# A fitted model's guesses for known or invented materials

Calculations on Fe58Zr13B29 metallic glass with ML-r2SCAN (remark: a learned potential made the glass) yield a dens. of 6.99 g/cm^3.